Neural-network predictions for known or invented materials.

Sr<sub>2</sub>AgUO<sub>6</sub> (strontium silver uranium oxide) (P2<sub>1</sub>/c)
functional: ML-DFT (r2SCAN)
hole mass: 2.19 m_e